Values estimated by a neural network for known or invented materials

GdAmV2S8 (space group I-4m2)
functional: ML-r²SCAN shifted to the HSE06 gap
refractive index at 589 nm (along c): 3.25

La₃Y₉Bi₄S₆O₁₈ (space group P4̄m2, No. 115)
functional: ML-r²SCAN+rVV10 shifted to the HSE06 gap
refractive index at 589 nm (along c): 2.52

AgGaPt₂Se₆ (space group P3̄1c, No. 163)
functional: ML-r²SCAN+rVV10 shifted to the HSE06 gap
refractive index at 589 nm (along c): 3.92

K3LiPoSe (space group P4/mmm)
functional: ML-r²SCAN shifted to the HSE06 gap + SOC
refractive index at 589 nm (along c): 2.28

Rb₃LiP₂O₇ (space group C222₁, No. 20)
functional: ML-r²SCAN shifted to the HSE06 gap
refractive index at 589 nm (along c): 1.56

CsSrP (space group P4/nmm, No. 129)
functional: ML-r²SCAN+rVV10 shifted to the HSE06 gap
refractive index at 589 nm (along c): 2.71

HfMoO5 (space group P41212)
functional: ML-r²SCAN shifted to the HSE06 gap
refractive index at 589 nm (along c): 2.11

CsBa₂MnZnSb₃ (space group Cc, No. 9)
functional: ML-r²SCAN+rVV10 shifted to the HSE06 gap
refractive index at 589 nm (along c): 3.83

K9Ca9Sb2I9Cl24 (space group P63/mmc)
functional: ML-r²SCAN+rVV10 shifted to the HSE06 gap
refractive index at 589 nm (along c): 1.86

C₁₂F₁₂CdO₆ (space group C2/c, No. 15)
functional: ML-r²SCAN+rVV10 shifted to the HSE06 gap
refractive index at 589 nm (along c): 1.61

K₂LiAsO₄ (space group Cmc2₁, No. 36)
functional: ML-r²SCAN shifted to the HSE06 gap
refractive index at 589 nm (along c): 1.60

Gd₂BaHfO₆ (space group R3, No. 146)
functional: ML-r²SCAN+U shifted to the HSE06 gap
refractive index at 589 nm (along c): 1.98

Mg₂₁Zn₃P₁₆ (space group Pm, No. 6)
functional: ML-r²SCAN shifted to the HSE06 gap
refractive index at 589 nm (along c): 3.29

Rb₃Sc₅Te₅Se₄ (space group R3m, No. 160)
functional: ML-r²SCAN+rVV10 shifted to the HSE06 gap
refractive index at 589 nm (along c): 2.99

Cs₉Li₂Ti₅Be₂F₃₂ (space group P2₁, No. 4)
functional: ML-r²SCAN+U shifted to the HSE06 gap
refractive index at 589 nm (along c): 1.51

YO(PO4) (space group Pna21)
functional: ML-r²SCAN+U shifted to the HSE06 gap
refractive index at 589 nm (along c): 1.62

SrC₁₀N₂H₈Br₂ (space group Cmmm, No. 65)
functional: ML-r²SCAN+rVV10 shifted to the HSE06 gap
refractive index at 589 nm (along c): 1.88

SrMnAl₂O₅ (space group P4/ncc, No. 130)
functional: ML-r²SCAN+U shifted to the HSE06 gap
refractive index at 589 nm (along c): 1.77

MgScInI₆ (space group P3̄1c, No. 163)
functional: ML-r²SCAN+rVV10 shifted to the HSE06 gap
refractive index at 589 nm (along c): 2.46

LiRhS2 (space group P63/mmc)
functional: ML-r²SCAN shifted to the HSE06 gap
refractive index at 589 nm (along c): 3.38

KLiS (space group Pnma)
functional: ML-r²SCAN+rVV10 shifted to the HSE06 gap
refractive index at 589 nm (along c): 1.94

Tl₂TeI₂Cl₄ (space group I4/m, No. 87)
functional: ML-r²SCAN+rVV10 shifted to the HSE06 gap
refractive index at 589 nm (along c): 2.94

CdFe₂SnCl₁₆ (space group R3̄m, No. 166)
functional: ML-r²SCAN+U+rVV10 shifted to the HSE06 gap
refractive index at 589 nm (along c): 2.19

LaBiSe₃ (space group R3m, No. 160)
functional: ML-r²SCAN+rVV10 shifted to the HSE06 gap
refractive index at 589 nm (along c): 3.79